Estimated by a model fitted to DFT

* Si, F_i-Pd_Si complex: ML-estimated HSE06 hybrid DFT complex binding energy for E_F at the VBM (positive if bound) 0.4 eV
* α-Al2O3, H_i-Mn_Al complex: ML-predicted HSE06 hybrid DFT (remark: shallow levels aren't counted) ε(+1/+2) − E_v 1.63 eV
* InGaZnO4 in P2/m, Cr_i-Ti_Ga complex, chemically ordered alloy: ML-HSE06 hybrid DFT (remark: shallow levels aren't counted) ε(+2/+3) − E_v 1.63 eV
* o-HfO2 in Pca21, V_Hf-Lu_Hf complex: ML-predicted HSE06 hybrid DFT (remark: shallow levels aren't counted) acceptor ionization energy (-1/0) 1.08 eV
* GaP, migration of the Si_P–V_P pair, q=0: ML-estimated r2SCAN meta-GGA migration barrier 2.73 eV
* HfSiO4 in I41/amd, vanadium migration by the interstitial mechanism, zircon-type, charge +1: ML-predicted r2SCAN meta-GGA migration barrier 0.82 eV
* monoclinic ZrO2, In_Zr-Ba_Zr complex: surrogate HSE06 hybrid DFT complex binding energy for Ba_Zr^-2 + In_Zr^-1 -> (Ba_Zr–In_Zr)^-3 (positive if bound) -0.1 eV
* quartz (SiO2) in P3221, K_i-P_O complex: ML-HSE06 hybrid DFT complex binding energy for E_F at the CBM (positive if bound) 0.2 eV
* alpha-quartz GeO2 in P3121, Cu on Ge's site next to Mg on Ge's site: ML-predicted HSE06 hybrid DFT (remark: shallow levels aren't counted) ε(0/+1) − E_v 1.01 eV
* ZnO, Cl_i-Nb_Zn complex: ML-estimated HSE06 hybrid DFT complex binding energy for neutral pair from neutral constituents (positive if bound) -0.2 eV
* 4H-SiC, Li_Si-F_C complex: ML-estimated HSE06 hybrid DFT complex binding energy for neutral pair from neutral constituents (positive if bound) 6.7 eV
* alpha-SnO, Na_Sn-Al_Sn complex: surrogate HSE06 hybrid DFT (remark: shallow levels aren't counted) ε(-2/0) − E_v 0.54 eV
* diamond-cubic Ge in Fd-3m, C on Ge's site next to Ta on Ge's site: surrogate HSE06 hybrid DFT complex binding energy for E_F at midgap (positive if bound) 0.17 eV
* diamond (C), O_i-Al_C complex: surrogate HSE06 hybrid DFT (remark: shallow levels aren't counted) ε(0/+1) − E_v 1.25 eV
* zincblende Si0.5Ge0.5 in F-43m, C_Si-Al_Si complex, chemically ordered alloy: ML-HSE06 hybrid DFT complex binding energy for E_F at the VBM (positive if bound) 0.08 eV
* BN in F-43m, Sr_B-Mn_B complex: ML-HSE06 hybrid DFT (remark: shallow levels aren't counted) ε(-2/-1) − E_v 4.1 eV